Estimated by a model fitted to DFT

ML-predicted HSE06 hybrid DFT run on baddeleyite-type hafnia, Hᵢ-Be_Hf complex (remark: shallow levels aren't counted) finished: (3-/1-) CTL below the CBM = 0.87 eV